Machine-learned estimates follow: all values approximate what the named method would give, and none is a calculation or measurement. Some random noise has been added.

In the case of NiAl(110) on WB(110) with O at a dose of 1.1e15 cm^-2 between them (remark: this method has passed no lab check, and failed one on pairs that react), the relaxed adhesion energy (work per area to split the interface, minimized over which surface keeps the impurity) from surrogate r2SCAN+rVV10 is 0.1 J/m^2.
Note on Fe(110) bonded to NiGe(210) with 12.0 atoms of O per square nanometre in between (remark: this method has passed no lab check, and failed one on pairs that react): work of separation after relaxation with surrogate r2SCAN+rVV10 is about 1.3 J/m^2.
For reference, the surrogate r²SCAN work of separation after relaxation for the In(101)-on-Mo-terminated Mo2B(001) interface carrying Cl at a dose of 5.4e14 cm^-2 (remark: not checked against measurements) is about 0.6 J/m^2.
In the surrogate r²SCAN description of Bi(0001) on baddeleyite-structured ZrO2(001) with 1.33 ML of Al where the two meet (remark: not checked against measurements), the impurity-modified work of separation is 0.6 J/m^2.
Next is bixbyite-structured In2O3(110) coated with Pd(001), with 12.4 atoms/nm² of F at the boundary (remark: this method failed a lab check: a work of adhesion's change between two substrates), where surrogate r2SCAN+rVV10 puts the relaxed work of separation (cost per unit area of detaching the film, with the impurity on the more favourable face) at 1.1 J/m^2.
The surrogate r²SCAN value of the relaxed separation work (lower of the values for leaving the impurity on the film or on the substrate) for the Au(111)/W2C(111) boundary decorated with F at 1/2 monolayer coverage (remark: not checked against measurements) is about 0.40 J/m^2.
